{"compound": "Ni3Cr2Ge3", "space_group": "P63/mcm", "method": "ML-PBEsol", "estimated band gap [eV]": 0.00}
{"compound": "amorphous Al0.48Si0.43Sr0.09O1.524N0.097", "method": "ML-r2SCAN", "remark": "a learned potential made the glass", "estimated band gap including tail states [eV]": 3.87}
{"compound": "LaAg3S3", "space_group": "R-3", "system": "temp. 300 K", "method": "ML-r2SCAN", "lattice contribution to thermal conductivity in the isotopically pure limit [W/m·K]": 0.61}
{"compound": "amorphous La71Ti20Ta9 oxide", "method": "ML-r2SCAN", "remark": "a learned potential made the glass", "low-frequency dielectric constant": 24.7}
{"compound": "Ta8TiTl4Te24W3", "space_group": "P4/mmm", "method": "ML-r2SCAN", "estimated band gap [eV]": 0.00}
{"compound": "P63/mmc Tb(0001) on Pnma Bi2S3(100), fit 2", "method": "ML-r2SCAN+rVV10", "remark": "this method failed a lab check", "interface separation energy [J/m^2]": 3.02}
{"compound": "MgAlPt2O6", "space_group": "R-3m", "method": "ML-r2SCAN", "K0 [GPa]": 188}
{"compound": "PbCrAs2O7", "space_group": "P-1", "method": "ML-r2SCAN+U", "effective hole mass [m_0]": 20.7}
{"compound": "C4H6Cl4In4N4", "space_group": "P21/c", "method": "ML-r2SCAN+rVV10", "effective hole mass [m_0]": 4.0}
{"compound": "Ba3Li6Zn2Ge", "space_group": "Pmmm", "method": "ML-r2SCAN", "K0 [GPa]": 19.5}
{"compound": "CdSeTe (Te content 81.25%)/Hg0.0625Cd0.9375Se0.875Te0.125 on a (001) ZnTe substrate", "method": "ML-HSE06 + spin-orbit coupling", "remark": "this method failed a lab check", "conduction-band offset (Hg0.0625Cd0.9375Se0.875Te0.125 minus CdSe0.1875Te0.8125) [eV]": -0.55}
{"compound": "I41md NbP(001) on P-3m1 CaI2(0001), fit 2", "method": "ML-r2SCAN+rVV10 with HSE06 band edges", "remark": "this method failed a lab check", "electron Schottky barrier [eV]": 0.83}